Estimates for ideal, clean interfaces

orthorhombic ZrGe₂(010)/cubic YSe(100) by ML-r2SCAN+rVV10 => interfacial work of separation 1.99 J/m2
hexagonal LaCu₂(101̄1)/hexagonal PdTe(0001) by ML-r2SCAN+rVV10 => interfacial work of separation 2.38 J/m2
hexagonal GaN(101̄0)/α-Mg₃Sb₂(101̄1) by ML-r2SCAN+rVV10 => interfacial work of separation 1.38 J/m2
tetragonal Hf₅Te₄(110)/α-Ta(110) by ML-r2SCAN+rVV10 => interfacial work of separation 2.42 J/m2
fluorite-type PtIn₂(110)/tetragonal Dy₂O₂Te(102) by ML-r2SCAN+rVV10 (remark: this method failed a lab check: work of separation) => interfacial work of separation 0.83 J/m2
CrB-type NiB(010)/cubic PbSe(100) by ML-r2SCAN+rVV10 (remark: this method failed a lab check: work of separation) => interfacial work of separation 0.96 J/m2
cubic BaMoO₃(110)/orthorhombic AlInN₂(100) [wurtzite (11-20)] by ML-r2SCAN+rVV10 (remark: this method failed a lab check: work of separation) => interfacial work of separation 2.08 J/m2
cubic RhSi(110)/β-PbF₂(110) by ML-r2SCAN+rVV10 (remark: this method failed a lab check: work of separation) => interfacial work of separation 0.58 J/m2
α-Ta(110)/hexagonal CdS(0001)A by ML-r2SCAN+rVV10 (remark: this method failed a lab check: work of separation) => interfacial work of separation 3 J/m2
δ-Ni₂Si(100)/orthorhombic CsO(011) by ML-r2SCAN+rVV10 (remark: this method failed a lab check: work of separation) => interfacial work of separation 0.6 J/m2
trigonal BaZnO₂(011̄2)/scheelite-type SrZnF₄(001) by ML-r2SCAN+rVV10 => interfacial work of separation 1 J/m2
tetragonal Nb₂₁S₈(100)/rhombohedral CaGa₂As₂(112̄0) by ML-r2SCAN+rVV10 (remark: this method failed a lab check: work of separation) => interfacial work of separation 2.15 J/m2
cubic SrTe(100)/cubic KCl(110) by ML-r2SCAN+rVV10 => interfacial work of separation 0.33 J/m2
Fe(110) on TaN-ended TaN(0001) (ε-TaN structure) by ML-r2SCAN+rVV10 (remark: this method has passed no lab check, and failed one on pairs that react) => interfacial work of separation 3.14 J/m2
tetragonal Mo₅Ge₃(110)/cubic K₂SnCl₆(110) by ML-r2SCAN+rVV10 (remark: this method failed a lab check: work of separation) => interfacial work of separation 1.45 J/m2
hexagonal Ho(101̄0)/tetragonal TiAl₃(112) by ML-r2SCAN+rVV10 => interfacial work of separation 2.61 J/m2